Estimated by a model fitted to DFT

crystal & space group & system & method & result \\
\hline
InGaZnO4 & P2/m & one Sr atom in place of a host In atom and the Li-on-Zn substitution on neighbouring sites, an ordered alloy & surrogate HSE06 & association energy for Li_Zn(0) + Sr_In(+1) → Li_Zn–Sr_In(+1) 0.58 eV \\
monoclinic HfO2 & P21/c & Li-on-Hf substitution in the first coordination shell of interstitial F & ML-HSE06 & binding energy (positive if they attract) (between neutral defects) 0.63 eV \\
bixbyite In2O3 & - & Cu_In-Y_In complex & surrogate HSE06 & charge-neutral pair binding energy 0.16 eV \\
Hf0.5Zr0.5O2 in hafnia's polar orthorhombic form, with Hf and Zr in alternate (001) planes & - & complex of substitutional calcium on the zirconium sublattice and a germanium atom occupying a hafnium site & ML-HSE06 & defect-pair binding energy for Ca_Zr(-2) + Ge_Hf(-2) → Ca_Zr–Ge_Hf(-4) -0.32 eV \\
α-Al2O3 & R-3c & interstitial Na atom as a nearest neighbour of In on the Al sublattice & estimated HSE06 & complex binding energy, In_Al(0) + Na_i(+1) → In_Al–Na_i(+1) 0.09 eV \\
zinc-blende GaP & F-43m & substitutional Sn on the Ga sublattice beside N on the P site & ML-predicted HSE06 & binding energy of the complex formed via N_P(0) + Sn_Ga(+1) + 2 e⁻ → N_P–Sn_Ga(-1) 0.56 eV \\
2H-MoS2 & P63/mmc & N atom occupying a S site beside B replacing a Mo atom & surrogate HSE06 & Fermi-level-dependent binding energy at mid-gap -0.3 eV \\
beta-Si3N4 & - & In on Si's site next to Ti on Si's site & estimated HSE06 & binding energy (positive if they attract) (In_Si(0) + Ti_Si(0) → In_Si–Ti_Si(0)) 0.11 eV \\
2H-WSe2 & P63/mmc & Ga on W's site next to Li on W's site & ML-estimated HSE06 & complex binding energy for total charge -1 1.01 eV \\
4H-SiC & - & N at a site normally held by Si paired with substitutional Ti on the Si site at nearest-neighbour distance & estimated HSE06 & reaction energy gain for N_Si(+1) + Ti_Si(0) → N_Si–Ti_Si(+1) 0.32 eV \\
beta-Ga2O3 & - & O on the Ga site beside C at an O site & ML-HSE06 & pair binding energy for a Fermi level at the conduction band's bottom 2.48 eV \\
orthorhombic Si2N2O & - & V_Si-Cr_i complex & estimated HSE06 & charge-conserving binding energy for v_Si(-3) + Cr_i(0) → v_Si–Cr_i(-3) 4.14 eV \\
2H-WS2 & P63/mmc & complex of the V_S defect and Te occupying one S site at nearest-neighbour separation & ML-predicted HSE06 & binding energy (Fermi level at the valence band's top) 0.23 eV \\
rutile SnO2 & - & first-neighbour pair formed by one Y atom in place of a host Sn atom and As occupying one Sn site & ML-predicted HSE06 & complex binding energy, As_Sn(+1) + Y_Sn(+1) → As_Sn–Y_Sn(+2) 0.35 eV \\
hafnon (HfSiO4) & - & Ta_Hf-Ti_Hf complex & surrogate HSE06 & binding energy for E_F pinned at mid-gap 0.23 eV \\
α-quartz SiO2 & - & Ag on Si's site next to Cu on Si's site & surrogate HSE06 & binding energy of the pair in charge state -4 -1.2 eV \\
wurtzite GaN & - & S substituting for N and a single F atom replacing N side by side & ML-HSE06 & binding energy of the pair in charge state +1 0.69 eV \\
cubic Y2O3 & Ia-3 & complex of a lithium atom occupying an yttrium site and substitutional phosphorus on the yttrium sublattice & ML-HSE06 & association energy for Li_Y(-2) + P_Y(+2) → Li_Y–P_Y(0) 1.47 eV \\
wurtzite AlN & - & As substituting for N and P at a site normally held by N side by side & estimated HSE06 & pair binding energy at total charge +2 1.21 eV \\
alpha-quartz GeO2 & P3121 & nearest-neighbor pair of a H_i interstitial and Mg on the Ge site & estimated HSE06 & Fermi-level-dependent binding energy at the host's own trapped hole's level -0.15 eV \\
C & Fd-3m & B on C's site next to Si on C's site & surrogate HSE06 & binding energy (positive if they attract) (B_C(-1) + Si_C(0) + 2 h⁺ → B_C–Si_C(+1)) 0.58 eV \\
GaAs (gallium arsenide) & - & lanthanum substituting for gallium paired with vanadium in an interstitial position & surrogate HSE06 & binding energy (La$_{\mathrm{Ga}}$ (q = 0) + vanadium$_{\mathrm{i}}$ (q = 0) ⇌ (La$_{\mathrm{Ga}}$–vanadium$_{\mathrm{i}}$) (q = 0), energy released on pairing) 0.24 eV \\
diamond cubic Si & Fd-3m & Cu_i-Ni_i complex & surrogate HSE06 & defect-pair binding energy for Cu_i(+1) + Ni_i(0) → Cu_i–Ni_i(+1) 0.12 eV \\
rutile TiO2 & - & Si_O-W_Ti complex & ML-predicted HSE06 & complex binding energy for total charge -1 0.7 eV \\